ML estimates for known or invented materials (not first-principles results):

largely disordered AlMg gate electrode on a-HfSiO$_{4}$ | ML-DFT-r2SCAN (remark: a learned potential made the glass) | ideal work of separation with unrelaxed surfaces 1.61 J/m^2
amorphous Ge43Te51S6 | ML-r2SCAN with HSE06's shift (remark: a learned potential made the glass; this method failed a lab check) | estimated Tauc bandgap E$_{g}$ 0.40 eV
In$_{0.3125}$Ga$_{0.6875}$As$_{0.125}$Sb$_{0.875}$/Al$_{0.125}$Ga$_{0.875}$Sb heterojunction, (001) orientation, at the in-plane lattice constant of GaSb | ML-HSE06+SOC (remark: this method failed a lab check) | conduction band discontinuity ΔE$_{c}$ (positive if higher in Al$_{0.125}$Ga$_{0.875}$Sb) 0.32 eV
CaNi(WO$_{4}$)$_{2}$ [Pccn] | ML-r2SCAN+U (remark: without LO-TO splitting) | top zone-centre optical mode 957 cm⁻¹